Surrogate-model predictions

diamond (C), Cr in an interstitial position paired with a substitutional Al impurity by estimated DFT-HSE06 (remark: shallow levels aren't counted) → (1+/0) level's depth below the conduction band minimum 2.24 eV
A-type La2O3, Sb substituting for La paired with Ge substituting for La by ML-estimated DFT-HSE06 (remark: shallow levels aren't counted) → (1+/1-) level's depth below the conduction band minimum 1.93 eV
wurtzite AlN in P63mc, vacancy on the N sublattice paired with C substituting for Al by estimated DFT-HSE06 (remark: shallow levels aren't counted) → (4+/2+) level's depth below the conduction band minimum 4.85 eV
diamond-cubic Ge in Fd-3m, Be in an interstitial position paired with a substitutional F impurity by surrogate DFT-HSE06 (remark: shallow levels aren't counted) → (0/1-) level's depth below the conduction band minimum 0.2 eV
3C-SiC in F-43m, As on Si's site next to Te on C's site by surrogate DFT-HSE06 (remark: shallow levels aren't counted) → (3+/2+) level's depth below the conduction band minimum 0.51 eV
rhombohedral LaAlO3 in R-3c, F in an interstitial position paired with As substituting for La by estimated DFT-HSE06 (remark: shallow levels aren't counted) → (2+/1+) level's depth below the conduction band minimum 4.86 eV
monoclinic HfO2 in P21/c, C on O's site next to Li on Hf's site by surrogate DFT-HSE06 (remark: shallow levels aren't counted) → (3-/5-) level's depth below the conduction band minimum 1.49 eV
monoclinic ZrO2 in P21/c, Ca on Zr's site next to P on Zr's site by ML-estimated DFT-HSE06 (remark: shallow levels aren't counted) → (1-/3-) level's depth below the conduction band minimum 0.7 eV